Output of a DFT surrogate for real and hypothetical materials (not calculations):

[ML-HSE06] VTaF6 [Fm-3m]: optical permittivity ε_opt = 2.30
[ML-r²SCAN] CaGa2SnN4 [Pc]: high-frequency dielectric constant ε∞ (r2SCAN) = 5.85